# Predictions of a model fitted to DFT for real and hypothetical materials

| Formula | Symmetry | Functional | Remark | Result |
|---|---|---|---|---|
| W3Nb4Pt | Pmmm | ML-r²SCAN | - | elastic constant (C33) 371 GPa |
| Sr50Ce3Pr2Mg5 | C2/m | ML-r²SCAN | - | resistivity times mean free path 75 ×10⁻¹⁶ Ω m² |
| SmNi3B2 | P6/mmm | ML-r²SCAN | 4f moments left out | log moment slope with log volume 3.75 |
| K4O(SbO2)2 | Ccce | ML-r2SCAN shifted to the HSE06 gap | - | birefringence at 589 nm 0.113 |